Machine-learning estimates, not calculations

| Formula | Functional | Remark | Interfacial work of separation [J/m²] |
|---|---|---|---|
| P63/mmc La(0001) on P-3m1 NiTe2(0001) | surrogate r2SCAN+rVV10 | - | 2.4 |
| double perovskite Ca3WO6(001) on hexagonal CuAlO2(10-10) | surrogate r2SCAN+rVV10 | - | 0.8 |
| rhombohedral In6WO12(0001) on hexagonal MoS2(0001) | surrogate r2SCAN+rVV10 | - | 0.4 |
| Al(111) on SrVO3(110) (cubic perovskite structure) | surrogate r2SCAN+rVV10 | this method has passed no lab check, and failed one on pairs that react | 1.3 |
| CsCl-type TbMg(100) on cubic TiRu(110) | surrogate r2SCAN+rVV10 | - | 3.1 |
| Im-3m Ta(110) on Pmmn Cu3Al(001) | surrogate r2SCAN+rVV10 | - | 3.9 |
| P4/nmm ZrS(001) on P-3m1 Sb2Te(0001) | surrogate r2SCAN+rVV10 | - | 0.6 |
| cubic MgSe2(110) on cubic LaAlO3(110) | surrogate r2SCAN+rVV10 | - | 1 |
| rutile-structured SiO2(100)/Al(111) interface | surrogate r2SCAN+rVV10 | this method failed a lab check: a work of adhesion's change between two substrates | 0.3 |
| Sr-terminated SrHfO3(010)/Cu3Au(111) interface | surrogate r2SCAN+rVV10 | this method failed a lab check: a work of adhesion's change between two substrates | 1 |
| monoclinic CoGe(001) on orthorhombic MgTi2O5(023) | surrogate r2SCAN+rVV10 | this method failed a lab check: work of separation | 1.5 |
| Im-3m Mo(110) on Fm-3m CeO2(110) | surrogate r2SCAN+rVV10 | this method failed a lab check: work of separation | 2.2 |